Machine-learning estimates, not calculations

Within estimated r2SCAN+rVV10, P6/mmm BaAg5(0001) on P6/mmm HfB2(0001) is found to have an interfacial work of separation of 3.4 J/m^2.
P6/mmm BaAg5(0001) on Cmcm Hf3AlN(001) was studied in estimated r2SCAN+rVV10, where its interfacial work of separation equals 2.3 J/m^2.
P6/mmm NdGa2(10-12) on Pm-3m BaSnO3(100) was studied in estimated r2SCAN+rVV10 (remark: this method failed a lab check: work of separation), where its interfacial work of separation equals 2.7 J/m^2.
Within estimated r2SCAN+rVV10, LiI(110) on TiO2(112) [I41/amd] is found to have an interfacial work of separation of 0.4 J/m^2.
Within estimated r2SCAN+rVV10, I4/mmm Hf3Te2(001) on R-3m Sb(0001) is found to have an interfacial work of separation of 0.3 J/m^2.
P4/mmm FePt(100) on I-42d AgGaTe2(110) was studied in estimated r2SCAN+rVV10 (remark: this method failed a lab check: work of separation), where its interfacial work of separation equals 2 J/m^2.
Within estimated r2SCAN+rVV10, TaAs(103) on InSb(110) (remark: this method failed a lab check: work of separation) is found to have an interfacial work of separation of 0.8 J/m^2.
ScPd3(111) on ZnPdF6(01-12) was studied in estimated r2SCAN+rVV10 (remark: this method failed a lab check: work of separation), where its interfacial work of separation equals 3.9 J/m^2.
CoSn2(110) on CaAl4O7(100) was studied in estimated r2SCAN+rVV10 (remark: this method failed a lab check: work of separation), where its interfacial work of separation equals 0.7 J/m^2.
ErMg(100) on MnTiO3(01-12) was studied in estimated r2SCAN+rVV10 (remark: this method failed a lab check: work of separation), where its interfacial work of separation equals 3.1 J/m^2.
Within estimated r2SCAN+rVV10, ThTe(110) on CaCd2P2(0001) (remark: this method failed a lab check: work of separation) is found to have an interfacial work of separation of 1.2 J/m^2.
Pm-3m PrCd(111) on Im-3m K(110) was studied in estimated r2SCAN+rVV10, where its interfacial work of separation equals 0.7 J/m^2.
Within estimated r2SCAN+rVV10, I4/mmm Gd2BiO2(101) on P42/mnm TiO2(100) (remark: this method failed a lab check: work of separation) is found to have an interfacial work of separation of 1.7 J/m^2.
Within estimated r2SCAN+rVV10, P63/mcm Zr5Ge3(0001) on P4/mmm TiAl(110) is found to have an interfacial work of separation of 2.9 J/m^2.
Within estimated r2SCAN+rVV10, Ba4As2O(001) on InPO4(011) is found to have an interfacial work of separation of 1.4 J/m^2.
LiZnN(100) on monoclinic ZrO2(11-1) was studied in estimated r2SCAN+rVV10, where its interfacial work of separation equals 1 J/m^2.